Estimated by a model fitted to DFT

B(10-11)/6H SiC(10-10) interface by estimated r2SCAN+rVV10 → interface separation energy 3.59 J m-2